Estimates for ideal, clean interfaces

ML-r2SCAN+rVV10 gives orthorhombic LaYO<sub>3</sub>(100) with a ReO3-type ScF<sub>3</sub>(100) overlayer a work of separation per unit area of 1.6 J m-2.
ML-r2SCAN+rVV10 predicts that cubic Si(100) with a cubic VH<sub>2</sub>(111) overlayer (remark: this method failed a lab check: work of separation) has a work of separation per unit area of 1.6 J m-2.
ML-r2SCAN+rVV10 predicts that W5Si3-type V<sub>5</sub>Si<sub>3</sub>(100) with a cubic PtAl(100) overlayer has a work of separation per unit area of 4.2 J m-2.
ML-r2SCAN+rVV10 gives CsCl-type HoMg(100) with a tetragonal Zr<sub>2</sub>Ni(110) overlayer a work of separation per unit area of 2.8 J m-2.
ML-r2SCAN+rVV10 predicts that Cmc21 Si2N2O(100) on R-3c ScBO3(10-11) has a work of separation per unit area of 2.8 J m-2.
ML-r2SCAN+rVV10 predicts that cubic ZnTe(110) with a tetragonal CdZnTe<sub>2</sub>(100) [zincblende (110)] overlayer has a work of separation per unit area of 0.9 J m-2.
ML-r2SCAN+rVV10 gives hexagonal Ru(0001) with a cubic Ca(100) overlayer a work of separation per unit area of 2.4 J m-2.
ML-r2SCAN+rVV10 predicts that hexagonal KSnAs(10-10) with a γ-KNO<sub>3</sub>(11-20) overlayer has a work of separation per unit area of 0.4 J m-2.